Approximate values from a learned model for materials that may not exist

formula; symmetry; case; functional; remark; transition level above valence band (+1/0) [eV]
Mg2V2O7; P21/c; N on O's site; ML-HSE; further charges may be stable; 1.84